Neither calculated nor measured, every value below is a machine-learned model's estimate of what the named method would find. Some random noise has been added.

We report the ML-r2SCAN work of separation (relaxed, with the impurity staying on whichever surface gives the lower energy) for NiAl(110) on Sc-ended aluminium diboride-type ScB2(11-21) with 1.3e15 S atoms per square centimetre between them (remark: not checked against measurements) as 2.3 J/m².
This section concerns the Bi(0001)/Sc-ended aluminium diboride-type ScB2(0001) junction incorporating O at 1.57 monolayer coverage (remark: not checked against measurements), whose work of separation in ML-r2SCAN is about 0.2 J/m2.
If ML-r2SCAN is used for a layer of Ga(010) on a substrate of polar orthorhombic hafnia-type ZrO2(110) with 8.1 atoms/nm² of O sandwiched between them (remark: not checked against measurements), the resulting work of separation (relaxed separated slabs minus the joined interface, per unit area, with the impurity on its preferred side) is about 1.8 J/m².
For a layer of Ni(001) on a substrate of HfO2(101) (tetragonal zirconia structure) with C at 4.5 atoms per nm² sandwiched between them (remark: this method failed a lab check: a work of adhesion's change between two substrates), ML-r2SCAN+rVV10 gives the work of separation after relaxation as 1.2 J/m2.
Our ML-r2SCAN+rVV10 estimate of the film-substrate work of separation (including relaxation, with the impurity remaining on the surface where it is more stable) for a layer of Pd(111) on a substrate of CaO(110) (rock salt structure) with C at 3.1 atoms per nm² sandwiched between them (remark: this method failed a lab check: a work of adhesion's change between two substrates) is 2.1 J/m².
The table lists the ML-r2SCAN+rVV10 relaxed separation work (lower of the values for leaving the impurity on the film or on the substrate) for the Mg(0001)/NbC(001) (rock salt structure) interface with 10.0 atoms/nm² of O (remark: this method has passed no lab check, and failed one on pairs that react) as 1.22 J/m2.
We consider an overlayer of Pt(111) on corundum-type Al2O3(0001) with 8.9 F atoms per square nanometre at the buried interface (remark: not checked against measurements), for which the ML-r2SCAN work of separation after relaxation is 1.7 J/m².
In this work, the work of separation for an interface holding 1/3 ML of C between Ag(001) and anti-rutile-type Ti2N(101) (remark: not checked against measurements) at the ML-r2SCAN level is 1.81 J/m2.
For Cu(111) on MoO2(010) (tugarinovite structure) with 7.4e14 P atoms per square centimetre trapped beneath the film (remark: this method has passed no lab check, and failed one on pairs that react), the ML-r2SCAN+rVV10 work of separation after relaxation is 1.0 J/m².
ML-r2SCAN | the Re(0001)-on-NbN(001) (rock salt structure) interface carrying Cl at an areal density of 7.2 nm^-2 (remark: not checked against measurements) | relaxed work of separation (impurity left on the energetically preferred surface) | 0.5 J/m2
